At the ML-r2SCAN with HSE06 band edges level, a N dopant on an O site (NO) in Au3ScO6 (P-1) (remark: further charges may be stable) shows a transition level above valence band (0/-1) of 2.10 eV. At the ML-r2SCAN with HSE06 band edges level, a Ru dopant on a Ba site (RuBa) in Ba4HfSi2As2O15 (P-1) (remark: further charges may be stable) shows a transition level above valence band (0/-1) of 3.87 eV. According to ML-r2SCAN with HSE06 band edges, a Zr dopant on an Y site (ZrY) in yttrium(III) oxide (Y2O3) (C2/m) (remark: further charges may be stable) has a transition level above valence band (0/-1) of 5.22 eV. According to ML-r2SCAN with HSE06 band edges, Cd on Zn's site in CdZnSb2 (P212121) (remark: further charges may be stable) has a transition level above valence band (0/-1) of 0.66 eV. At the ML-DFT-HSE06 level, a N dopant on a S site (NS) in germanium(IV) sulfide (GeS2) (P2_1/c) (remark: further charges may be stable) shows a transition level above valence band (0/-1) of 1.36 eV. At the ML-DFT-HSE06 level, a vacant Se site (VSe) in CuBa2AlSe4 (I-42m) (remark: further charges may be stable) shows a transition level above valence band (0/-1) of 2.17 eV. According to ML-DD-RSH-CAM, an As self-interstitial (As_i) in Ca3Ge3As2O14 (Amm2) (remark: further charges may be stable) has a transition level above valence band (0/-1) of 5.54 eV. At the ML-r2SCAN+rVV10 with HSE06 band edges level, a Mg dopant on a Sc site (MgSc) in ScSbSe3 (P2_1/m) (remark: further charges may be stable) shows a transition level above valence band (0/-1) of 0.02 eV. At the ML-r2SCAN+rVV10 with HSE06 band edges level, Ag on Mg's site in Rb2MgCl4 (I4/mmm) (remark: further charges may be stable) shows a transition level above valence band (0/-1) of 2.73 eV. According to ML-r2SCAN with HSE06 band edges, a Co dopant on a Hg site (CoHg) in Hg2P2O7·2H2O (P-1) (remark: further charges may be stable) has a transition level above valence band (0/-1) of 3.85 eV. At the ML-r2SCAN with HSE06 band edges level, a vacant O site (VO) in Ba2Sr4Al3Sb3O18 (I4/mmm) (remark: further charges may be stable) shows a transition level above valence band (0/-1) of 4.01 eV. According to ML-DD-RSH-CAM, a vacant As site (VAs) in Cd2GeSiAs4 (I-4) (remark: further charges may be stable) has a transition level above valence band (0/-1) of 0.52 eV. At the ML-r2SCAN+rVV10 with HSE06 band edges level, a Co dopant on a Ga site (CoGa) in gallium antimonide (GaSb) (F-43m) (remark: further charges may be stable) shows a transition level above valence band (0/-1) of 0.07 eV. At the ML-DFT-HSE06 level, Se on As's site in As2Se3 (P21/c) (remark: further charges may be stable) shows a transition level above valence band (0/-1) of 1.02 eV. At the ML-DD-RSH-CAM level, a Nb dopant on a Ti site (NbTi) in Ti7Cu4Sn9O34 (Cmmm) (remark: further charges may be stable) shows a transition level above valence band (0/-1) of 2.91 eV. According to ML-DFT-HSE06, a Mo dopant on a Re site (MoRe) in LiCa2ReN4 (P2_1/m) (remark: further charges may be stable) has a transition level above valence band (0/-1) of 0.76 eV. At the ML-r2SCAN with HSE06 band edges level, Li on Be's site in Zn3BeS4 (I-42m) (remark: further charges may be stable) shows a transition level above valence band (0/-1) of 0.33 eV. At the ML-r2SCAN+rVV10 with HSE06 band edges level, a Bi dopant on a Te site (BiTe) in cadmium telluride (CdTe) (F-43m) (remark: further charges may be stable) shows a transition level above valence band (0/-1) of 0.55 eV. At the ML-r2SCAN with HSE06 band edges level, a N dopant on an O site (NO) in lanthanum orthoantimonate (LaSbO4) (P2_1/c) (remark: further charges may be stable) shows a transition level above valence band (0/-1) of 2.04 eV. At the ML-r2SCAN with HSE06 band edges level, a vacant Cu site (VCu) in Cu2B2TeS3 (C2) (remark: further charges may be stable) shows a transition level above valence band (0/-1) of 0.05 eV. According to ML-DD-RSH-CAM, a Te-on-Cd antisite (TeCd) in Cd4BeTe5 (P3m1) (remark: further charges may be stable) has a transition level above valence band (0/-1) of 1.36 eV. According to ML-r2SCAN with HSE06 band edges, a Li dopant on a Sr site (LiSr) in strontium orthostannate (Sr2SnO4) (Cmce) (remark: further charges may be stable) has a transition level above valence band (0/-1) of 1.23 eV. According to ML-DFT-HSE06, Eu on Tm's site in Tm2Ti2O7 (Fd-3m) (remark: further charges may be stable; 4f levels left out) has a transition level above valence band (0/-1) of 2.94 eV. At the ML-DFT-HSE06 level, interstitial H (H_i) in potassium hexafluorotitanate(IV) (K2TiF6) (Fm-3m) (remark: further charges may be stable) shows a transition level above valence band (0/-1) of 6.65 eV. According to ML-DFT-HSE06, a vacant Ta site (VTa) in MgTaNbO6 (Cm) (remark: further charges may be stable) has a transition level above valence band (0/-1) of 1.78 eV. At the ML-r2SCAN with HSE06 band edges level, a Fe dopant on a Hf site (FeHf) in Hf2N2O (P-3m1) (remark: further charges may be stable) shows a transition level above valence band (0/-1) of 0.51 eV. At the ML-r2SCAN+rVV10 with HSE06 band edges level, a N dopant on a Se site (NSe) in AgInP2Se6 (P-31c) (remark: further charges may be stable) shows a transition level above valence band (0/-1) of 0.43 eV. At the ML-r2SCAN+rVV10 with HSE06 band edges level, a Te-on-Hg antisite (TeHg) in K2Zn4HgTe2S4 (P2_1) (remark: further charges may be stable) shows a transition level above valence band (0/-1) of 1.63 eV. According to ML-DFT-HSE06, Bi on Si's site in Mg2SiS4 (Pnma) (remark: further charges may be stable) has a transition level above valence band (0/-1) of 1.83 eV. According to ML-r2SCAN with HSE06 band edges, a P dopant on a Ge site (PGe) in lithium orthogermanate (Li4GeO4) (Cmcm) (remark: further charges may be stable) has a transition level above valence band (0/-1) of 5.29 eV. At the ML-DFT-HSE06 level, Rh on Se's site in Tl2HfSe3 (P21/m) (remark: further charges may be stable) shows a transition level above valence band (0/-1) of 0.26 eV. According to ML-DFT-HSE06, Mg on Ge's site in Ge(SeO3)2 (P21/c) (remark: further charges may be stable) has a transition level above valence band (0/-1) of 1.00 eV.